formula	space group	case	method	remark	result
BaHfSe3	Pnma	-	ML-r2SCAN	-	isotope-pure κph at room temperature, averaged over directions (BTE, r2SCAN) 1.43 W/(m·K)
bcc W	-	dilute Ti impurity	ML-r2SCAN	-	ΔH_sol (elemental solute reference) -0.75 eV
Sc2S3	Fddd	I on S's site	ML-DD-RSH-CAM	further charges may be stable	trap level Et − Ev (+/0) 2.29 eV
monolayer WSSe (S side down) on NiTe2	-	-	ML-r2SCAN+rVV10 with HSE06 band edges	this method failed a lab check	electron barrier height 0.64 eV
CdCu₂SiTe₂Se₂	#42	terbium replacing cadmium (Tb_Cd), defect formation energy minimized over growth conditions	ML-r2SCAN+rVV10 with HSE06 band edges	further charges may be stable	formation energy with the Fermi level at midgap 1.57 eV
LaNaCsBr₅	#15	-	ML-r2SCAN+rVV10	-	electron band mass 13.1 m_0
Pb(001)–LaInO₃(001) interface	-	-	ML-r2SCAN+rVV10 with HSE06 band edges	-	electron barrier height 1.46 eV
amorphous SiO₂/HfO₂ interface modified by an oxide layer of 75 at.% Ge and 25 at.% Ca on a cation basis	-	-	ML-r2SCAN	a learned potential made the glass; this method failed a lab check; the HfO2 is largely crystalline	Vt shift -0.295 V
PdCr₃P₄(012)	#6	-	ML-RPBE	-	RPBE Ead(CO) -1.02 eV
CaCd₂As₂(0001) [P3̄m1]/KO(111) [Cmce]	-	-	ML-r2SCAN+rVV10	this method failed a lab check	interfacial work of separation 0.51 J/m^2
Er(OH)3	P63/m	(11-23) surface	ML-r2SCAN	-	surface energy σ 0.51 J/m^2
VN(100)/1L BiOCl contact	-	-	ML-r2SCAN+rVV10	-	energy per unit area to separate the interface into unrelaxed slabs 0.42 J/m^2
GaN(112̄0) [P6₃mc] grown on KAgO(101) [I4/mmm]	-	-	ML-r2SCAN+rVV10 with HSE06 band edges	-	ΔEv (GaN relative to KAgO) 0.20 eV
Hf(0001)–CaO(110) interface	-	-	ML-r2SCAN+rVV10 with HSE06 band edges	-	electron barrier height 1.14 eV
Sc₃FeC₄/GaAs(110) Schottky junction	-	-	ML-r2SCAN	-	interfacial energy σ -0.12 J/m^2
In₂Mg₆Ca(103)	#123	-	ML-r2SCAN	-	WF 3.74 eV
F₂Zr₂O₅	#55	neutral fluorine vacancy (V_F), F-rich conditions	ML-r2SCAN	-	ΔEf 6.11 eV
TiAl(101) [P4/mmm]/Ba₄As₂O(001) [I4/mmm]	-	-	ML-r2SCAN+rVV10	this method failed a lab check	interfacial work of separation 1.07 J/m^2
AlIn₂AsP₂(011̄)	#1	-	ML-r2SCAN	-	surface energy σ 0.75 J/m^2
Zn(0001)–LaOBr(001) interface	-	-	ML-r2SCAN+rVV10 with HSE06 band edges	-	electron barrier height 1.53 eV
BaBrF₅(110)	#140	-	ML-r2SCAN	-	IP 7.37 eV
Mg₂CaSbAs	#156	-	ML-r2SCAN+rVV10	-	modulus of rigidity (G) 35.2 GPa
monolayer WSSe (S side down) on Cu(111)	-	-	ML-r2SCAN+rVV10 with HSE06 band edges	this method failed a lab check	electron barrier height 0.43 eV
Si0.9375Ge0.0625/Si0.875Ge0.125 on GaAs(110)	-	-	ML-HSE06 + SOC	this method failed a lab check	ΔEv (Si₀.₉₃₇₅Ge₀.₀₆₂₅ relative to Si₀.₈₇₅Ge₀.₁₂₅) -0.02 eV
Sc	#229	dilute Al impurity	ML-r2SCAN	-	ΔH_sol (elemental solute reference) -0.95 eV
BaIn2(Te3O8)(TeO3)2	C2/c	-	ML-r2SCAN	-	total (electronic + ionic) dielectric constant 17.5
Nb₂CaO₆	#1	-	ML-r2SCAN+U	-	bulk modulus K 125 GPa
Al₂PuCeGe₂O₉	#5	-	ML-r2SCAN+U	-	electron band mass 26.6 m_0
SrCr2O4	Pnma	-	ML-HSE06	-	estimated E_gap 4.45 eV
ScTi5C4N2	P1	-	ML-r2SCAN	-	plasma frequency ωp 3.95 eV
YPd4Sn6	I-42m	-	ML-r2SCAN	-	plasma frequency ωp 3.63 eV
Na3MgV5O12	P-3	-	ML-r2SCAN+U	without LO-TO splitting	highest phonon wavenumber at q = 0 (without LO–TO splitting) 854 1/cm